# Estimates from a network trained on simulations for possibly hypothetical materials (not first-principles results)

monoclinic Mn6FeRu5 (C2/m) by ML-r²SCAN → Drude plasma frequency 3.22 eV